Machine-learning estimates, not calculations

Compound & Method & Remark & W_sep [J m⁻²] \\
\hline
HoMg (100) (Pm-3m) on a Cu2MgSiS4 (010) (Pmn21) substrate & estimated r2SCAN+rVV10 & this method failed a lab check: work of separation & 2 \\
Pm-3m TlCl(110) on Cmce LaOS(201) & estimated r2SCAN+rVV10 & - & 0.7 \\
ScPt3 (100) (Pm-3m) on an InP (110) (F-43m) substrate & estimated r2SCAN+rVV10 & this method failed a lab check: work of separation & 2.6 \\
TbTe (100) (Fm-3m) on a LaZn5 (11-21) (P6/mmm) substrate & estimated r2SCAN+rVV10 & - & 1.2 \\